These calculated values have been blurred a little, so none is exact.

For a system consisting of a nitrogen-on-oxygen substitution paired with the hydrogen interstitial in ferroelectric orthorhombic hafnia, the approximate DFT-r2SCAN metastable ε(+2/+1) − E_v is about 0.95 eV.
The value we adopt for the approximate r2SCAN+rVV10 with HSE06 band edges conduction band offset E_c(WS2) − E_c(ZnPS3) of a bilayer with WS2 on top of ZnPS3 is -0.74 eV.
For a bilayer with MoSi2N4 on top of Bi2Te2Se (remark: this method failed a lab check: barrier for holes), the approximate r2SCAN+rVV10 with HSE06 band edges valence band offset E_v(Bi2Te2Se) − E_v(MoSi2N4) is 0.3 eV.
Based on approximate r2SCAN+rVV10, the W_ad (unrelaxed) for monolayer GaSe on NiTe2 is estimated at 0.42 J m⁻².
Modelling crystalline PtRu/ZrO2, interfacial oxygen 7 nm⁻² (remark: a learned potential made the glass) with approximate DFT-r2SCAN, one finds that the W_sep (unrelaxed) is about 2.1 J m⁻².
This section concerns C replacing Ge or Si at the interface between Ge and the Si(110) substrate (1.59×10¹⁴ atoms/cm²), whose segregation energy relative to bulk silicon in approximate DFT-HSE06 is about -0.05 eV.
If approximate DFT-r2SCAN is used for Be in place of Ge or Si at the interface of Si0.75Ge0.25 on Si(110) (1.19×10¹⁴ per cm²) (remark: the alloy is an ordered stand-in), the resulting segregation energy relative to bulk silicon is about -0.25 eV.
System: migration of the fluorine interstitial in zinc-blende ZnS (1- charge state); functional: approximate DFT-HSE06; migration barrier in all three dimensions: 1.0 eV.
We report the approximate DFT-r2SCAN upper limit on E_mig for 3D diffusion for Zr migration by the interstitial mechanism in HfO2 (Pca21, polar orthorhombic, charge +4) (remark: r2SCAN's barrier changed by +0.48 eV from the smaller supercell to the larger, so it may not be converged in the cell's size) as about 3.46 eV.
For a fluorine-on-oxygen substitution paired with a fluorine-on-oxygen substitution in HZO (Pc, monoclinic, alloy with ordered site occupancy), we find the approximate DFT-r2SCAN lowest obtained energy ΔE_min at 4.67 Å defect spacing and charge +2, measured from the closest-pair configuration to be -0.21 eV.
If approximate r2SCAN+rVV10 is used for the Hf3Ge2(100) (P4/mbm)/NiSi3P4(100) (I-42m) interface (remark: this method failed a lab check: work of separation), the resulting interface separation energy is about 3.03 J m⁻².
Checked the approximate DFT-HSE06 E_c − ε(+1/-1) for an oxygen vacancy paired with the hydrogen interstitial in wurtzite beryllia (P63mc, hexagonal) (remark: the atom fills the vacancy) and got 2.62 eV.
The energy for Ge-site substitution in the second Si0.5Ge0.5 atomic layer with respect to the main interfacial site that approximate DFT-HSE06 assigns to Bi substituting for Ge or Si at the interface between Si0.5Ge0.5 and the Ge(001) substrate (1.55×10¹⁴ atoms/cm²) (remark: the alloy is an ordered stand-in) is about -0.01 eV.
